Surrogate-model predictions

Formula & Functional & Remark & Work of separation [J/m²] \\
\hline
Cu (111) [Fm$\bar{3}$m]/MnO$_2$ (100) [P4$_2$/mnm] interface & ML-estimated r²SCAN+rVV10 & this method failed a lab check: work of separation & 1.48 \\
Pbcn BiVO4(001) on R-3m RbTbSe2(10-14) & ML-estimated r²SCAN+rVV10 & - & 0.61 \\